Approximate values: calculated results with some random noise added.

Entry for Cl solute in Ta at 900 K: approximate r2SCAN segregation energy at the most favorable site = -2.70 eV.
For a system consisting of substitutional Sb on Ge site 4 in atomic layer 3, with 4 Si as nearest neighbours, at an amorphous Ni0.50(Si,Ge)0.50 contact to Si0.5Ge0.5 (sample 2), the approximate r2SCAN (VASP, unrelaxed, k points: 4, spin orbit: False) segregation energy relative to the bulk is about -0.58 eV.
The table lists the approximate r2SCAN (VASP, relaxed) segregation energy relative to the bulk for interstitial boron occupying a film void with no near neighbours (site 1) in model 8 of the amorphous Ti0.50Si0.50-on-silicon contact as about -0.81 eV.
Our approximate r2SCAN estimate of the ε(1+/0) − Ev for Al on Hf's site next to F on O's site in HfZrO4 (Pc, an ordered alloy) is -0.05 eV.
Method: approximate r2SCAN+rVV10 with HSE06 band edges; property: valence band offset Ev(HfS2) − Ev(PtS2); structure: PtS2 on HfS2 (remark: this method failed a lab check: barrier for holes); value: about -0.01 eV.
Within the approximate r2SCAN+rVV10 with HSE06 band edges approximation, the conduction band offset Ec(ZrS3) − Ec(phosphorene) for a ZrS3/phosphorene heterobilayer takes the value about -0.7 eV.
The table lists the approximate HSE06 metastable Ec − ε(0/1−) for an O self-interstitial paired with a Zr-on-Hf substitution in ferroelectric orthorhombic hafnia as about 2.98 eV.
Applied to S in place of Ge at the interface of GaAs on Ge(110) (1.46×10¹⁴ per cm²) (remark: another sort of site lies lower), approximate r2SCAN gives the shift in band alignment of GaAs with respect to germanium as 0.4 eV.
